Surrogate-model predictions

- hexagonal La2O3 [No. 164], Co_i–Li_i center: ML-estimated HSE06 binding energy (Co_i^1- + Li_i^1- → (Co_i-Li_i)^2-, > 0 is attractive) 0.22 eV
- β-Ga2O3 [No. 12], Mo_Ga–W_Ga center: ML-HSE06 (remark: shallow levels aren't counted) transition level ε(2+/3+) measured from the VBM 2.05 eV
- hexagonal GaN, Fe_i–Na_i center: ML-estimated HSE06 (remark: shallow levels aren't counted) transition level ε(2+/3+) measured from the VBM 0.47 eV
- diamond-cubic Ge [Fd-3m], Sb on Ge's site next to interstitial C: ML-predicted HSE06 binding energy (neutral pair from neutral constituents, > 0 is attractive) 0.56 eV
- sphalerite ZnSe, P_Zn–W_Zn center: ML-HSE06 binding energy (Fermi energy at the valence band edge, > 0 is attractive) -0.52 eV
- ordered zincblende In0.5Ga0.5As, migration of the hydrogen interstitial, q = -1: surrogate r²SCAN migration barrier 0.84 eV
- ZrSiO4 [I41/amd], Sc migration by the interstitial mechanism, zircon-type, charge +1: ML-predicted r²SCAN migration barrier 0.28 eV
- HfZrO4 [Pc], Mn on Zr's site next to Y on Hf's site, an ordered alloy: surrogate HSE06 (remark: shallow levels aren't counted) transition level ε(0/1+) measured from the VBM 0.82 eV
- beta-Si3N4, C_N–Zn_Si center: ML-predicted HSE06 (remark: shallow levels aren't counted) transition level ε(1-/0) measured from the VBM 1.26 eV
- monoclinic HfO2, C_O–W_Hf center: estimated HSE06 binding energy (Fermi energy at mid-gap, > 0 is attractive) 2.51 eV
- zinc-blende SiGe [F-43m], C on Si's site next to S on Si's site, an ordered alloy: surrogate HSE06 binding energy (neutral pair from neutral constituents, > 0 is attractive) 0.24 eV
- zincblende AlAs, Cu_i–Li_i center: ML-HSE06 binding energy (Cu_i^1+ + Li_i^1+ → (Cu_i-Li_i)^2+, > 0 is attractive) -0.18 eV
- B4 ZnO, Al_Zn–La_Zn center: ML-HSE06 binding energy (Al_Zn^1+ + La_Zn^1+ → (Al_Zn-La_Zn)^2+, > 0 is attractive) -0.38 eV
- cubic GaSb, Cl_Sb–Mg_Ga center: estimated HSE06 binding energy (Cl_Sb^0 + Mg_Ga^1- → (Cl_Sb-Mg_Ga)^1-, > 0 is attractive) 0.82 eV
- zincblende BAs, vacancy-assisted diffusion of substitutional niobium on boron sites, q = -1: estimated r²SCAN migration barrier 3.73 eV
- h-BN, C_B–Re_B center: surrogate HSE06 binding energy (C_B^0 + Re_B^2- → (C_B-Re_B)^2-, > 0 is attractive) 1.29 eV
- 3C-SiC, migration of the indium interstitial, q = 0: ML-predicted HSE06 migration barrier 1.87 eV
- tetragonal ZrO2, migration of the tungsten interstitial, q = +6: surrogate r²SCAN migration barrier 3.03 eV
- alpha-quartz SiO2 [No. 154], lithium dopant on a silicon site paired with a vanadium interstitial: estimated HSE06 (remark: shallow levels aren't counted) transition level ε(2-/1-) measured down from the CBM 2.57 eV
- diamond cubic Si [Fd-3m], Be on Si's site next to Mo on Si's site: ML-HSE06 binding energy (neutral pair from neutral constituents, > 0 is attractive) 3.39 eV
- alpha-Al2O3 [No. 167], Hf_Al–C_i center: estimated HSE06 (remark: shallow levels aren't counted) transition level ε(0/1+) measured from the VBM 4.35 eV
- zincblende CdTe, migration of the niobium interstitial, q = +3: ML-estimated r²SCAN migration barrier 1.24 eV
- HfSiO4 [No. 141], Ti_Hf–Zr_Hf center: surrogate HSE06 (remark: shallow levels aren't counted) transition level ε(1-/0) measured from the VBM 3.75 eV
- rutile SnO2, oxygen vacancy defect paired with a vanadium interstitial: estimated HSE06 binding energy (neutral pair from neutral constituents, > 0 is attractive) 1.09 eV
- 2H-MoS2, Mg_Mo–Re_Mo center: surrogate HSE06 (remark: shallow levels aren't counted) transition level ε(3-/2-) measured from the VBM 1.44 eV
- C [Fd-3m], Si on C's site next to interstitial N: ML-estimated HSE06 binding energy (Fermi energy at the conduction band edge, > 0 is attractive) 0.51 eV
- rutile GeO2, migration of the phosphorus interstitial, q = -1: ML-HSE06 migration barrier 1.44 eV
- zinc-blende InP [F-43m], B on In's site next to Mn on In's site: ML-estimated HSE06 binding energy (neutral pair from neutral constituents, > 0 is attractive) 0.02 eV
- zinc-blende GaP [F-43m], Sr on Ga's site next to interstitial Cl: ML-estimated HSE06 binding energy (Sr_Ga^1- + Cl_i^0 → (Sr_Ga-Cl_i)^1-, > 0 is attractive) 0.5 eV
- rhombohedral perovskite LaAlO3, Li_Al–Y_Al center: ML-estimated HSE06 (remark: shallow levels aren't counted) transition level ε(2-/0) measured from the VBM 1 eV
- wurtzite AlN [P63mc], Te on N's site next to Ti on Al's site: surrogate HSE06 binding energy (Te_N^1+ + Ti_Al^1- → (Te_N-Ti_Al)^0, > 0 is attractive) 1.61 eV